Estimates, from a fitted model

Each compound, then its ML-estimated volume per atom [Å³]
ZnH$_4$Ti$_3$N$_4$O$_2$: 9.30
Ge$_4$H$_5$SN$_2$IBr: 18.76
AgSbN$_4$S$_6$O$_2$Cl$_6$: 23.0
Yb$_5$In$_2$Si$_6$: 21.0
monoclinic MnH4C6SeBr3N2 (space group P21/c, monoclinic): 16.55
Cs3ErCl6: 37.2
LiBH$_3$C$_2$ScF$_4$: 11.02
Na2CoH4Se1.88S0.12O10: 11.02
ZnCuSCl2O3: 17.90
Na$_2$LiAsO$_4$ (space group Cmc2$_1$, orthorhombic): 12.58
K$_4$CuP$_2$ (space group R$\bar{3}$m, rhombohedral): 31.9
YbSnPd: 21.5
SrZn$_5$As$_4$: 20.9
KLiMoO$_4$ (space group P6$_3$, hexagonal): 16.57
Hf$_3$Si: 19.61
Sr$_2$ZnBrO$_2$: 20.1
EuAsSe$_3$: 25.7
AsBa$_2$FeS$_5$: 25.9
MgGeCu$_2$Se$_4$: 22.5
CdH$_{14}$F$_6$Br$_3$N: 12.45
MoSO: 14.50
ZnP$_2$N$_{16}$C$_5$Br$_2$O$_9$: 16.59
Mn2.7Fe0.3Rh: 13.55
Rb$_8$Ag$_2$C$_7$O$_4$ (space group C2, monoclinic): 24.0